* Ga7Cu2La3 in R-3m, No. 166: ML-r2SCAN elastic stiffness C12 48 GPa